Estimates, from a fitted model

# ML-estimated E_g^dir [electron-volts]; ML-estimated band gap [electron-volts]; ML-estimated bulk modulus [GPa]
Er3AlP4, 1.38 1.21 90
K₄P₂S₇, 3.48 3.24 16
AsCu₃O₃, 2.16 2.34 52
Na₃TaO₄, 5.28 4.69 76
Li₃Ca₂Zn₇Sb₇, 0.64 0.38 46
Mg₃Ga₆SnS₁₄, 3.43 3.11 47
Ge₀.₂₅Sn₀.₇₅Se, 0.95 0.91 35
Li₃TaS₄, 3.47 3.29 22